Estimated by a model fitted to DFT

Task: estimate the ML-predicted HSE06 result for the Ti–Cr complex (Ti_Hf–Crᵢ) in o-hafnium oxide (No. 29) (remark: shallow levels aren't counted).
Answer: trap level E_t − E_v (2-/-) 5.03 eV

Q: What does estimated HSE06 give for the Fe–Si complex (Fe_C–Si_C) in 4H-silicon carbide (remark: shallow levels aren't counted)?
A: The trap level E_t − E_v (2+/3+) is 0.11 eV.

Q: What does ML-HSE06 give for the N–Li complex (N_Si–Liᵢ) in silicon (remark: shallow levels aren't counted)?
A: The trap level E_t − E_v (0/+) is 0.01 eV.

Q: What does ML-HSE06 give for P on O's site next to interstitial H in alpha-quartz SiO2 (P3221) (remark: shallow levels aren't counted)?
A: The trap level E_t − E_v (0/+) is 1.95 eV.

Task: estimate the estimated HSE06 result for the Li–W complex (Li_Al–W_Al) in sapphire (alumina) (remark: shallow levels aren't counted).
Answer: trap level E_t − E_v (+/2+) 0.25 eV

Q: What does ML-predicted HSE06 give for the C–Li complex (C_Ga–Liᵢ) in gallium nitride (remark: shallow levels aren't counted)?
A: The trap level E_t − E_v (0/+) is 2.9 eV.

Task: estimate the ML-estimated HSE06 result for the Si–W complex (Si_O–W_Zr) in monoclinic zirconia (No. 14) (remark: shallow levels aren't counted).
Answer: trap level E_t − E_v (2-/-) 4.39 eV

Task: estimate the estimated HSE06 result for interstitial Cu next to interstitial H in bixbyite In2O3 (Ia-3) (remark: shallow levels aren't counted).
Answer: trap level E_t − E_v (2+/3+) 1.03 eV

Q: What does ML-predicted HSE06 give for the Be–Mn complex (Be_Hf–Mnᵢ) in ordered Hf₀.₅Zr₀.₅O₂ (No. 7) (long-range-ordered alloy) (remark: shallow levels aren't counted)?
A: The trap level E_t − E_v (0/+) is 2.76 eV.